Surrogate-model predictions

Compound & Method & Remark & Result \\
\hline
Fm-3m VN(100) on Pm-3m LaCd(110) & estimated r2SCAN+rVV10 & - & interface separation energy 1.76 J/m² \\
Hf$_3$Al$_3$C$_5$(0001) (P6$_3$/mmc) deposited on MgB$_7$(001) (Imma) & estimated r2SCAN+rVV10 & this method failed a lab check: work of separation & interface separation energy 2.54 J/m² \\
R-3m Sb2Te2Se(0001) on R-3m Ge4As2Te7(0001) & estimated r2SCAN+rVV10 & - & interface separation energy 0.33 J/m² \\
Pm-3m ZrRu(111) on P63/mcm Hf5Ge3(10-11) & estimated r2SCAN+rVV10 & - & interface separation energy 4.39 J/m² \\
WSi$_2$(110) (I4/mmm) deposited on W(110) (Im$\bar{3}$m) & estimated r2SCAN+rVV10 & - & interface separation energy 5.26 J/m² \\
TaB$_2$(0001) (P6/mmm) deposited on ScNiBi(110) (F$\bar{4}$3m) & estimated r2SCAN+rVV10 & this method failed a lab check: work of separation & interface separation energy 3.31 J/m² \\
Nb$_2$Se(001) (C2/m) deposited on CdO(100) (Fm$\bar{3}$m) & estimated r2SCAN+rVV10 & this method failed a lab check: work of separation & interface separation energy 1.58 J/m² \\
BAs(110) (F$\bar{4}$3m) deposited on P$_2$O$_5$(100) (Pnma) & estimated r2SCAN+rVV10 & - & interface separation energy 0.5 J/m² \\
PbSe(110) (Fm$\bar{3}$m) deposited on Sc$_4$C$_3$(110) (I$\bar{4}$3d) & estimated r2SCAN+rVV10 & - & interface separation energy 2.17 J/m² \\
LaBi(100) (Fm$\bar{3}$m) deposited on TiW(100) (Fd$\bar{3}$m) [bcc (100)] & estimated r2SCAN+rVV10 & - & interface separation energy 2.38 J/m² \\
Au(100) (Fm$\bar{3}$m) deposited on BaMoO$_3$(111) (Pm$\bar{3}$m) & estimated r2SCAN+rVV10 & - & interface separation energy 2.79 J/m² \\
RhSi(100) (P2$_1$3) deposited on HfGeO$_4$(001) (I4$_1$/a) & estimated r2SCAN+rVV10 & this method failed a lab check: work of separation & interface separation energy 1.08 J/m² \\
ZrTe(11$\bar{2}$0) (P$\bar{6}$m2) deposited on YF$_3$(101) (Pnma) & estimated r2SCAN+rVV10 & this method failed a lab check: work of separation & interface separation energy 0.61 J/m² \\
TaRu(101) (P4/mmm) deposited on Ga$_2$O$_3$(100) (C2/m) & estimated r2SCAN+rVV10 & this method failed a lab check: work of separation & interface separation energy 2.01 J/m² \\
Nb$_3$B$_2$(100) (P4/mbm) deposited on Nb$_2$AlC(0001) (P6$_3$/mmc) & estimated r2SCAN+rVV10 & - & interface separation energy 5.04 J/m² \\
Pd(100) (Fm$\bar{3}$m) deposited on La$_2$BiO$_2$(103) (I4/mmm) & estimated r2SCAN+rVV10 & - & interface separation energy 2.31 J/m² \\
Ni$_2$B(101) (I4/mcm) deposited on Ta$_2$C(10$\bar{1}$0) (P$\bar{3}$m1) & estimated r2SCAN+rVV10 & - & interface separation energy 6.07 J/m² \\
Ca$_3$WO$_6$(010) (P2$_1$/c) deposited on YScO$_3$(100) (Pnma) & estimated r2SCAN+rVV10 & - & interface separation energy 2.92 J/m² \\
Ni(111)/VC(001) interface & estimated r2SCAN+rVV10 & this method has passed no lab check, and failed one on pairs that react & work of interfacial separation per unit area 3.45 J/m² \\
Fm-3m Al(111) on Im-3m Mo(110) & estimated r2SCAN+rVV10 & - & interface separation energy 4.39 J/m² \\
LuMg(110) (Pm$\bar{3}$m) deposited on TaB$_2$(10$\bar{1}$1) (P6/mmm) & estimated r2SCAN+rVV10 & - & interface separation energy 2.96 J/m² \\
YGe(111) (Cmcm) deposited on NiSi(001) (Pnma) & estimated r2SCAN+rVV10 & - & interface separation energy 2.31 J/m² \\
I4/m Hf5Te4(110) on Pm-3n Nb3Te(100) & estimated r2SCAN+rVV10 & - & interface separation energy 1.87 J/m² \\
Mo$_3$Si(100) (Pm$\bar{3}$n) deposited on AlAsO$_4$(10$\bar{1}$2) (P3$_1$21) & estimated r2SCAN+rVV10 & this method failed a lab check: work of separation & interface separation energy 2.78 J/m² \\
Pm-3m PrCd(110) on I4/mmm Tb2O2Te(103) & estimated r2SCAN+rVV10 & this method failed a lab check: work of separation & interface separation energy 1.44 J/m² \\
MoTe$_2$(0001) (P6$_3$/mmc) deposited on AgScO$_2$(11$\bar{2}$0) (R$\bar{3}$m) & estimated r2SCAN+rVV10 & - & interface separation energy 0.43 J/m² \\
FeNi$_3$(100) (Pm$\bar{3}$m) deposited on BiSe$_2$(100) (C2/m) & estimated r2SCAN+rVV10 & this method failed a lab check: work of separation & interface separation energy 2.69 J/m² \\
P63/mmc AlTi4N3(0001) on P6/mmm SrPd5(10-10) & estimated r2SCAN+rVV10 & - & interface separation energy 5 J/m² \\
Ta$_2$Si(101) (I4/mcm) deposited on NdHg(100) (Pm$\bar{3}$m) & estimated r2SCAN+rVV10 & - & interface separation energy 2.91 J/m² \\
Sc$_5$Ge$_3$(10$\bar{1}$0) (P6$_3$/mcm) deposited on CuAlS$_2$(101) (I$\bar{4}$2d) & estimated r2SCAN+rVV10 & this method failed a lab check: work of separation & interface separation energy 1.85 J/m² \\
YRh$_2$(100) (Fd$\bar{3}$m) deposited on ZrGe(010) (Pnma) & estimated r2SCAN+rVV10 & - & interface separation energy 3.08 J/m² \\
Os(10$\bar{1}$0) (P6$_3$/mmc) deposited on ZnSiN$_2$(010) (Pna2$_1$) & estimated r2SCAN+rVV10 & this method failed a lab check: work of separation & interface separation energy 2.52 J/m² \\